Estimated by a model fitted to DFT

crystal  theory  remark  work of separation [J/m²]
hexagonal NdGa2(0001) grown on cubic RuAl(110)  estimated r2SCAN+rVV10  -  3.49
orthorhombic FeAs2(001) grown on cubic CdF2(110)  estimated r2SCAN+rVV10  -  1.11
cubic RhSi(110) grown on orthorhombic GdScO3(001)  estimated r2SCAN+rVV10  this method failed a lab check: work of separation  1.75
cubic GeTe(110) grown on rhombohedral Sr2NBr(10-14)  estimated r2SCAN+rVV10  -  0.88